# Output of a DFT surrogate for real and hypothetical materials (not simulated directly)

Y5NaBi2 in Pnma; ML-r²SCAN+rVV10; total magnetic moment per atom: 0.141 Bohr magnetons per atom
Hf2Co5AlB2 in P4/mbm; ML-DFT-r2SCAN; d(log moment)/d(log volume): 2.47
KNO3 in Pmmn; ML-DFT-r2SCAN; tensile modulus: 28.8 GPa
Ni4LaMn3O12 in R-3m, at 300 K; ML-r²SCAN+U; median velocity of the phonons responsible for heat conduction: 3.55 km s⁻¹